Values estimated by a neural network for materials that may not exist.

Formula  Symmetry  Case  Functional  Remark  Result
junction between ZnₓMg₁₋ₓTe (x = 0.8125) and In₀.₂₅Al₀.₆₂₅Ga₀.₁₂₅As₀.₃₇₅Sb₀.₆₂₅ on a (001) InP substrate  -  -  ML-HSE06 + SOC  this method failed a lab check  conduction-band offset (In₀.₂₅Al₀.₆₂₅Ga₀.₁₂₅As₀.₃₇₅Sb₀.₆₂₅ minus Zn₀.₈₁₂₅Mg₀.₁₈₇₅Te) -0.34 eV
Co2 Cu11 Pt3  Pm3̄m  (100) facet  ML-DFT-r2SCAN  -  surface energy per unit area 1.84 J/m2
Ba1 Er2 S4  Pnma  erbium vacancy, under the most favorable growth conditions for the defect  ML-r2SCAN with HSE06 band edges  further charges may be stable  ΔHf (EF = E_VBM + Eg/2) 2.05 eV
Y4W3Co2  P2/m  -  ML-DFT-r2SCAN  -  K0 91 GPa
Ag3 F6 Mg1  P2₁/c  -  ML-DFT-r2SCAN  without LO-TO splitting  highest phonon wavenumber at q = 0 (without LO–TO splitting) 471 cm^-1
Li3 Nb2 Si1 Te10 Y3  Pna2₁  -  ML-r2SCAN and r2SCAN+rVV10  -  electronic part of the relative permittivity (εel) 11.0
Pt3 Y1  Pm3̄m  (111) facet  ML-DFT-r2SCAN  -  r²SCAN ΔE_ads(O) 0.27 eV
amorphous P₀.₆₇Al₀.₂₁Hf₀.₁₂O₂.₂₃  -  -  ML-r2SCAN+rVV10  a learned potential made the glass  ΔE_form -2.71 eV/atom
Sn2NiO4  I41/a  -  ML-r2SCAN+U and HSE06  -  static dielectric constant κ 13.7
Mg2NF  I41/amd  Li on Mg's site  ML-r2SCAN with HSE06 band edges  further charges may be stable  (0/-1) acceptor level above the valence band 1.15 eV
Cu6 Hf4 Ti7 Zn11  Pmmm  -  ML-DFT-r2SCAN  -  enthalpy of formation -0.22 eV/atom
CaIr2Rh2  Fddd  (111) surface  an ML model of the study of adsorption in HSE06+D4 (starting from r2SCAN's structures)  -  adsorption energy ΔE_S calculated with HSE06+D4 -2.88 eV